Crystal; Space group; Functional; Shear modulus [GPa]
GdNiRu2; I41/amd; ML-r2SCAN meta-GGA; 51